formula, symmetry, case, functional, remark, result
BaCu intermetallic, No. 62, (101) surface plane, ML-r²SCAN, -, isotropic part of the surface stress tensor (positive for tension) 0.56 N/m
Co59Al30Zr6Te5 glass (at.%), -, -, ML-r²SCAN, a learned potential made the glass, average coordination number 12.0
Sr3Zn2Sc4 intermetallic, No. 12, -, ML-r²SCAN, -, single-crystal elastic constant C13 16 GPa
SrAgGe, P63/mmc, -, ML-r²SCAN, -, longitudinal speed of sound 3.76 km/s
Na3PO4, No. 13, -, ML-r²SCAN, -, high-frequency polarizability α∞ 6.9 Å³ per formula unit
BAl3P4, No. 14, -, ML-r2SCAN+rVV10, -, calculated density 2.47 g cm⁻³
Pd4Pt intermetallic, No. 88, -, ML-r²SCAN, -, r.m.s. Fermi speed 3.77 ×10⁵ m/s
Ru2Bi3SnGa2Mg2, No. 119, -, ML-r²SCAN, -, minimum unscreened ħω_p over polarizations 2.19 eV
Cu2SeO3, No. 65, -, ML-r2SCAN+U, -, F_vib including zero-point energy at 50 K 56.0 meV atom⁻¹
sodium manganese oxide Na5Mn7O16, No. 58, -, ML-r2SCAN+U, -, μ0M 0.732 T
Sc6SrIn5, P4/mmm, -, ML-r²SCAN, -, lowest-energy plasmon 12.3 eV
LuSeBr, No. 12, -, ML-r2SCAN+SOC, -, linear spin-splitting coefficient of the conduction band 0.0000 eV Å